Estimates, from a fitted model

Columns: ML-estimated melting point [K]; ML-estimated incompressibility [GPa]; ML-estimated volume per atom [Å³/atom]; ML-estimated thermal conductivity k [W/(m K)]; ML-estimated formation enthalpy per atom [eV/atom]
LaAu$_6$ 1400, 118, 19.5, 26.7, -0.38
KMgCl3 (Cmcm) 810, 27.4, 24, 1.60, -2.28
F$_2$ 78, 4.01, 15.2, 2.33, -0.22
Lu$_{26}$In$_9$Fe$_8$ 1300, 72, 24, 1.31, -0.38
Ca$_5$NiTl$_3$ 1000, 39.0, 28, 18.4, -0.41
NaGaS$_2$ 1200, 36.0, 22, 3.50, -1.18
Ni2Pd 1600, 183, 12.3, 110, -0.03
Ba$_5$Au$_2$ 910, 15.5, 46, 0.63, -0.47